Q: What does ML-r²SCAN with HSE06 band edges give for bromine at the oxygen position (Br_O) in indium vanadate (InVO4) (space group P2/c) (at the defect's most favorable μ limit) (remark: further charges may be stable)?
A: The E_form (E_F at midgap) is 1.50 eV.